# ML estimates for possibly hypothetical materials (not simulated directly)

Calculations on Zn(NO3)2·2H2O (P21/c) with ML-r2SCAN+rVV10 (remark: without LO-TO splitting) yield a highest phonon wavenumber at q = 0 (without LO–TO splitting) of 3642 1/cm. With ML-r2SCAN meta-GGA, we obtain for ordered Cs0.5Rb0.5S2 (I-42d) an average LTC at room temperature excluding isotope scattering, from r2SCAN Boltzmann transport calculations of 0.42 W/(m K). Calculations on the Au(001)/KCl(110) interface with ML-r2SCAN+rVV10 with HSE06 band edges yield an E_c − E_F at the interface of 3.36 eV. Calculations on a vacant O site in La3BiO6 (Cmc21) with ML-HSE06 hybrid DFT (remark: further charges may be stable) yield a trap level E_t − E_v (+/0) of 2.79 eV. Calculations on monolayer arsenene on Au(100) with ML-r2SCAN+rVV10 with HSE06 band edges (remark: this method failed a lab check) yield an E_c − E_F at the interface of 0.73 eV. Calculations on CdSe(0001) contacted by Hf4CuSi4 with ML-r2SCAN meta-GGA yield an interfacial energy of -0.03 J/m2. With ML-r2SCAN meta-GGA, we obtain for IrLa/Al2O3, with 4.5 O/nm² at the interface (remark: a learned potential made the glass; this method failed a lab check) an effective metal work function of 3.44 eV. With ML-r2SCAN+rVV10, we obtain for ordered In0.875Al0.125As (F-43m) an average LTC at room temperature excluding isotope scattering, from r2SCAN Boltzmann transport calculations of 16.9 W/(m K).